Ra$_{2}$InTaO$_{6}$ [No. 14]; ML-r2SCAN+rVV10; shear elastic modulus: 80 GPa
Gd$_{2}$Th$_{3}$CIN$_{7}$ [No. 8]; ML-r²SCAN; shear elastic modulus: 40 GPa
CoPt$_{9}$In$_{2}$ [No. 123]; ML-r²SCAN; shear elastic modulus: 73 GPa
MgHgSeS [No. 160]; ML-r2SCAN+D4; shear elastic modulus: 16 GPa